ML estimates for materials that may not exist (not first-principles results)

With ML-HSE06, we obtain for Ca₂LuTaO₆ [P1, no. 1] a predicted energy band gap of 5.7 eV.

With ML-r2SCAN+rVV10 with HSE06 band edges, we obtain for hexagonal WC(101̄0) on tetragonal Ba₄Sb₂O(001) (remark: this method failed a lab check) an n-SBH of 0.5 eV.

With ML-HSE06 on a learned potential's paths, we obtain for Ga migration by the vacancy mechanism in Ga8As7P [F-43m] (charge: 3, path: the easiest) a migration barrier of 2.1 eV.

With ML-r2SCAN, we obtain for a neutral La vacancy in LaPt5 [P6/mmm] (La-rich) an E_form of 6.4 eV.